Estimated by a model fitted to DFT

ML-estimated HSE gives N_i-Lu_Hf in hafnia (HfO2) (Pca21, No. 29) a binding energy (Lu_Hf′ + N_i^{×} → (Lu_Hf-N_i)′, positive = bound) of 0.16 eV.
ML-predicted HSE gives Fe_i-V_O in monoclinic zirconium dioxide (P21/c, No. 14) a binding energy (V_O′ + Fe_i′ → (V_O-Fe_i)′′, positive = bound) of 1.16 eV.
ML-estimated HSE gives Ni_i-V_Ge in germanium (Ge) (remark: shallow levels aren't counted) a transition level ε(-1/-2) measured from the VBM of 0.36 eV.
surrogate HSE gives V_O-Mg_Ce in ceria (cerium dioxide) (remark: shallow levels aren't counted) a transition level ε(+2/0) measured from the VBM of 0.94 eV.
ML-estimated HSE predicts that P_Si-Ag_Si in silicon (Si) (remark: shallow levels aren't counted) has a transition level ε(+1/0) measured from the VBM of 0.31 eV.
ML-HSE predicts that diffusion of O-site As via O vacancies in hexagonal lanthana (P-3m1, No. 164) (q = -1) has a migration barrier of 3.07 eV.
estimated HSE predicts that Lu_W-As_W in tungstenite (tungsten disulphide) (P63/mmc, No. 194) (remark: shallow levels aren't counted) has a transition level ε(-1/-2) measured from the VBM of 0.74 eV.
surrogate HSE gives C on O's site next to interstitial K in β-Ga2O3 (C2/m) a binding energy (C_O^{••••} + K_i^{•} → (C_O-K_i)^{•••••}, positive = bound) of -1.43 eV.